{"formula": "monoclinic barium cobaltite", "sg": "C2/m, #12", "xc": "ML-DFT-r2SCAN", "formation energy [eV atom⁻¹]": -1.96}